{"formula": "Si3N4(10-10) [P31c]/NaCl(100) [Fm-3m] stack", "xc": "ML-r2SCAN+rVV10 with HSE06 band edges", "VBM of Si3N4 relative to NaCl [eV]": 1.5}
{"formula": "(201) monoclinic Cu3PdZr4 surface", "sg": "Cm", "xc": "ML-r²SCAN", "γ_surf [J/m²]": 1.7}